Calculated results with some random noise added

Calculations on Zr at a Hf site beside an Y_Hf substitution in HfO2 [Pca21] with approximate HSE06 yield a 0/-1 ionization level above the VBM of 0.92 eV.

With approximate HSE06, we obtain for substitutional Mg on the Si site and an extra H atom between lattice sites side by side in 4H-SiC [P63mc] a binding energy (attraction positive) for Mg_Si(-2) + H_i(+1) → Mg_Si–H_i(-1) of 2.37 eV.

Calculations on Li on Ga's site next to Zn on Ga's site in beta-Ga2O3 with approximate HSE06 yield a (-2/-3) level measured from the valence band maximum of 3.07 eV.

With approximate HSE06, we obtain for C on O's site next to Hf on Zr's site in monoclinic ZrO2 [P21/c] a binding energy (positive if they attract) (C_O(+3) + Hf_Zr(0) → C_O–Hf_Zr(+3)) of -0.26 eV.

With approximate HSE06, we obtain for diffusing Cl interstitials with charge +1 in WS2 (bulk 2H) a long-range migration barrier (within the (0 0 1) plane) of 0.37 eV.

Calculations on H migration by the interstitial mechanism in HfZrO4 [Pc] (ordered ferroelectric, charge +1) with approximate r2SCAN yield a rate-limiting migration barrier (within the (0 1 0) plane) of 0.52 eV.

With approximate HSE06, we obtain for a nearest-neighbor pair of a H interstitial and Mg replacing an Al atom in θ-Al2O3 [C2/m] a binding energy associated with Mg_Al(-1) + H_i(-1) → Mg_Al–H_i(-2) of -0.52 eV.

Calculations on Be on Al's site next to Mg on Al's site in wurtzite AlN [P63mc] with approximate HSE06 yield a transition level above valence band (-1/-2) of 1.84 eV.

Calculations on substitutional bismuth on the silicon sublattice beside gold in place of one silicon atom in c-Si with approximate HSE06 yield an association energy for Au_Si(-1) + Bi_Si(0) → Au_Si–Bi_Si(-1) of 1.01 eV.

Calculations on the P-on-Si substitution in the first coordination shell of an interstitial H atom in hafnon, HfSiO4 with approximate HSE06 yield a +2/0 level, VBM-referenced of 4.53 eV.

Calculations on silicon on the gallium site next to interstitial fluorine in wurtzite GaN with approximate HSE06 (remark: F_i can rearrange into a lower defect) yield a complex binding energy, Si_Ga(+1) + F_i(-1) → Si_Ga–F_i(0) of 0.4 eV.

With approximate r2SCAN, we obtain for Sb_i, q = +1 in ZnTe (zinc-blende) an energy barrier for diffusion (excluding formation) (in all three dimensions) of 1.02 eV.

With approximate r2SCAN, we obtain for chlorine migration by the interstitial mechanism in BN [P63/mmc] (hexagonal, charge -1) a migration barrier (within the (0 0 1) plane) of 0.02 eV.

With approximate HSE06, we obtain for the N_O-V_O complex in hexagonal La2O3 [P-3m1] (remark: a level of N_O–v_O may be missing) a binding energy associated with N_O(-1) + v_O(0) → N_O–v_O(-1) of 0.2 eV.

Calculations on Be hopping via vacancies in GaSb [F-43m] (zinc-blende, on Ga's site, paired with a vacancy of Ga, charge -4) with approximate HSE06 (remark: The guest and the vacancy have formal charges of one sign, so they may repel, and be kept together only by the definition) yield a migration energy (in all three dimensions) of 1.63 eV.

Calculations on the Se_As–V_As complex, q = +2 in zinc-blende AlAs with approximate r2SCAN (remark: The guest and the vacancy have formal charges of one sign, so they may repel, and be kept together only by the definition) yield a long-range migration barrier (in all three dimensions) of 2.51 eV.

With approximate HSE06, we obtain for Cl on O's site next to Zn on Cu's site in Cu2O [Pn-3m] (remark: the host may rearrange around Cl_O–Zn_Cu(-1)) a 0/-1 ionization level above the VBM of 1.9 eV.

Calculations on In on interstitial sites with charge +3 in LaAlO3 [R-3c] (rhombohedral) with approximate r2SCAN (remark: The lowest form distorts the whole of the smaller supercell, so paths through it had only the larger one's lighter search) yield a migration barrier (in all three dimensions) of 1.33 eV.

Calculations on Hf on Y's site next to N on O's site in cubic Y2O3 [Ia-3] with approximate HSE06 (remark: at or just beyond a band edge in HSE06) yield a -1/-2 level relative to the VBM of 6.09 eV.

With approximate r2SCAN, we obtain for Be interstitial with charge +2 in zinc-blende GaP an activation energy for migration (in all three dimensions) of 0.61 eV.

With approximate HSE06, we obtain for F on O's site next to Zn on In's site in bixbyite In2O3 a binding energy (positive if they attract) (between neutral defects) of 3.17 eV.

With approximate HSE06, we obtain for Li at a site normally held by Zn next to a single Se vacancy in zinc-blende ZnSe [F-43m] a complex binding energy with E_F at the valence band's top of 1.36 eV.

Calculations on the +2 state of Mo in interstitial configuration in LiTaO3 [R3c] (rhombohedral, unpaired electrons: 2) with approximate r2SCAN yield an energy barrier for diffusion (excluding formation) (in all three dimensions) of 2.96 eV.

Calculations on C in place of one Si atom in β-Si3N4 with approximate HSE06 (remark: C_Si(-4) can rearrange into a lower defect; some electrons of C_Si(-4) may be the host's own; C_Si(-4) may not be converged) yield a thermodynamic charge transition level (-2/-4) from the valence band of 5.42 eV.

Calculations on a missing Ga atom beside Te replacing an As atom in zinc-blende GaAs with approximate HSE06 yield a E(0/-1) − E_VBM of -0.42 eV.

With approximate HSE06, we obtain for magnesium replacing a silicon atom paired with substitutional zirconium on the silicon sublattice in α-quartz SiO2 (remark: Mg_Si–Zr_Si(0) has rearranged away from the named sites; the host may rearrange around Mg_Si–Zr_Si(0); the host may rearrange around Mg_Si(0)) a charge-neutral pair binding energy of 1.86 eV.